Rough figures, taken from calculations and perturbed at random.

Approximate dielectric-dependent hybrid with spin–orbit coupling puts the barrier height for holes going from Ba0.5Pb0.5HfO3 to SrHfO3 for the junction between Pb0.5Ba0.5HfO3 and SrHfO3 on BaSnO3(001) at about 0.89 eV.
Approximate HSE06 predicts the (0/-2) CTL below the CBM for a vacancy of O next to a vacancy of Zr in HfZrO4 (Pc, an ordered alloy) (remark: the host may rearrange around v_O–v_Zr(0)) to be 4.25 eV.
In the case of a nearest-neighbor Mg(Hf)–N(O) pair in HfO2 (hafnia) (Pca2_1, orthorhombic), the relative energy of the most stable configuration found at 4.18 Å separation (q = -3, closest pair set to zero) from approximate r²SCAN is -0.40 eV.
Within approximate r²SCAN, the binding energy (isolated defects minus complex) for (Ti(Al)–Zn(Al))•• formed from Ti(Al)• + Zn(Al)• for Ti on Al's site next to Zn on Al's site in α-Al2O3 (R-3c) comes to about 0.33 eV.
For a nearest-neighbor Zr(Si)–Zr(Si) pair in α-quartz silicon dioxide (P3_221, trigonal), the approximate HSE06 (+1/0) CTL above the VBM is 0.34 eV.
[approximate PBE0] The (-3/-4) CTL above the VBM for a nearest-neighbor Ca(Y)–V(Y) pair in bixbyite yttria (remark: Ca_Y–v_Y(-4) may not be converged) is about 2.2 eV.
Approximate r²SCAN predicts the relative energy of the most stable configuration found at 4.28 Å separation (q = +1, closest pair set to zero) for a nearest-neighbor F(O)–Zr(Hf) pair in monoclinic hafnia (P2_1/c, monoclinic) to be -0.19 eV.
In this work, the binding energy (isolated defects minus complex) for neutral defects for a nearest-neighbor Sr(Hf)–Zr(Hf) pair in monoclinic hafnia (P2_1/c, monoclinic) (remark: the host may rearrange around Sr_Hf(0)) at the approximate HSE06 level is about -0.77 eV.
Based on approximate HSE06, the metastable (-1/-2) CTL below the CBM for a nearest-neighbor F(O)–N(O) pair in hexagonal lanthana is estimated at about 0.80 eV.
Modelling F-vacancy-assisted migration of F-site Cl in fluorite-type calcium fluoride (+1 charge state) with approximate r²SCAN, one finds that the maximum E_saddle among steps that move the dopant is about 0.2 eV.
The approximate r²SCAN (VASP, relaxed) data give the electron barrier height shift for In for Si in plane 4 (site 1, with 4 Si as neighbours) at a contact of amorphous Ti0.50Si0.50 on Si, sample 11 as 0.48 eV.
Density functional theory with approximate HSE06 puts the binding energy (isolated defects minus complex) for (Al(Zr)–La(Hf))• formed from Al(Zr)× + La(Hf)• for a nearest-neighbor Al(Zr)–La(Hf) pair in ordered Hf0.5Zr0.5O2 (Pc, monoclinic, ordered arrangement of the alloy atoms) (remark: the host may rearrange around Al_Zr–La_Hf(+1); the host may rearrange around La_Hf(+1)) at about 1.51 eV.
The approximate r²SCAN value of the maximum E_saddle among steps that move the dopant for Ta-vacancy-assisted migration of Ta-site Mn in rock-salt tantalum monocarbide (remark: The lowest form has the vacancy as far from the guest as the definition allows, so they may repel, and be kept together only by the definition) is 2.7 eV.
